Estimates, from a fitted model

# ML-estimated Debye temperature [K]
Ir4SmSi2Ge4 [#121]: 300
CaGe3Pd: 260
dysprosium rhodium phosphide DyRh4P12: 500
Na2Mn2.2Ge0.8Cl8: 220
Ni2Mn1.74In0.26 intermetallic: 370
Na10CeAl12 intermetallic: 350
copper silicide Cu3Si5: 450
terbium zirconium antimonide TbZr4Sb12: 270
GaNi2Sn intermetallic: 270
NaCo2As2: 250
SrAl9Pt2 intermetallic: 370
CaGaCu2 intermetallic: 270
Ir3Co4.5Ru0.5 [Pbam]: 390
Zr(Mn3Si2)2: 570
PrBe13 intermetallic [#226]: 890
bromine monofluoride: 140
SrCu2As1.9Sb0.1 [I4/mmm]: 250
Pr3Sc7 intermetallic: 240
Hf0.96Ti0.04NiP: 380
SrHCSO5: 340
Cu2Pt7 intermetallic: 270
tungsten cobalt germanide WCoGe: 380
LaSi2Sn2: 270
SrNiGe3: 320